README: all listed values are machine-learned estimates of what the stated method would give and should not be cited as calculations or measurements. Some random noise has been added.

Applied to Be on Si's site next to interstitial Pt in diamond cubic Si (Fd-3m), ML-predicted DFT-HSE06 gives the binding energy (neutral pair from neutral constituents, positive means attraction) as about 2.2 eV.
Result for the C–Zr complex (C_{Si}–Zr_{i}) in zinc-blende SiGe (F-43m, no. 216, an ordered alloy), ML-predicted DFT-HSE06 level, Eb (neutral defects, positive = bound): 0.56 eV.
The ML-predicted DFT-HSE06 data give the interstitial trapping energy for aluminum at an interstitial site bound to a complex of one vacancy and two Mg on adjoining lattice sites in diamond-cubic Ge (remark: all defects neutral) as 2.7 eV.
For the binding energy for neutral defects (positive = bound) for H on Ge's site next to interstitial vanadium in diamond-cubic Ge (Fd-3m), the ML-predicted DFT-HSE06 value is 2.19 eV.
Q: What is the ML-predicted DFT-HSE06 association energy (neutral defects, positive if bound) for the tin–magnesium complex (Sn_{Ge}–Mg_{Si}) in zinc-blende Si0.5Ge0.5 (F-43m, No. 216, ordered alloy phase)? A: -0.1 eV.
As for a Zr-vacancy complex (Zr_Si–V_Si) in diamond cubic Si, the binding energy for neutral defects (energy released on pairing) with ML-predicted DFT-HSE06 comes out at 3.2 eV.
Next is a vacant site bordered by one C and two Ge in substitutional positions in Si, where ML-predicted DFT-HSE06 puts the total association energy (energy released when the vacancy and all dopants come together, all species neutral) at about 1.1 eV.
The ML-predicted DFT-HSE06 data give the binding energy (neutral defects, positive if bound) for In on Si's site next to interstitial Cu in zinc-blende SiGe (F-43m, an ordered alloy) as about 1.4 eV.
With the ML-predicted DFT-HSE06 functional, the binding energy of the complex (isolated defects minus complex) for neutral pair from neutral constituents for Ag on Ge's site next to vanadium on Ge's site in diamond-cubic Ge (Fd-3m) works out to 1.0 eV.
ML-predicted DFT-HSE06 | a pair made of a lattice vacancy and interstitial Ru (V_Ge–Ru_i) in diamond-cubic germanium (Fd-3m) | pairing energy (positive = bound) for neutral pair from neutral constituents | about 3.0 eV
Density functional theory with ML-predicted DFT-HSE06 puts the binding energy (positive if they attract) (between neutral defects) for N on Ge's site next to interstitial W in diamond-cubic Ge (Fd-3m) at 3.36 eV.
